Surrogate-model predictions

* 4H-SiC (space group P63mc), interstitial O atom adjacent to a Pt-for-C substitution (O_i–Pt_C): ML-HSE pairing energy (positive if bound) for Pt_C^{+1} + O_i^{0} ⇌ (Pt_C–O_i)^{+1} 1.43 eV
* baddeleyite-type HfO2, Re-for-Hf substitution adjacent to a Ca-for-Hf substitution (Re_Hf–Ca_Hf): ML-HSE pairing energy (positive if bound) for Ca_Hf^{-2} + Re_Hf^{-1} ⇌ (Ca_Hf–Re_Hf)^{-3} -0.28 eV